Machine-learning estimates, not calculations

{"compound": "α-quartz SiO2", "system": "C on Si's site next to interstitial Si", "method": "estimated HSE06", "binding energy (positive if they attract) (between neutral defects) [eV]": 2.94}